Estimates, from a fitted model

# ML-estimated static dielectric constant
LaSb3S6, 49
CuSn(PO4)2, 7.2
NaO4VZn, 8
ZrCuGe3O9, 9
Dy2Ru2S7, 16
Mn0.5Co0.5CO3, 7.8
trigonal O6PtSrTe (P-31c), 9
CoO4Pr2, 25
MgO6PbSm2, 19
monoclinic HNa2S9V3 (P21/m), 11
Br3.23Hf0.97Re0.03 (P63/mcm), 7.2
NaO12P3Ti2, 12
Cd0.4Pb0.6F2, 21
orthorhombic PbMo2Te1.3W0.7O11 (Cmc21), 27
Br3Tl, 12
O3PdTl2, 21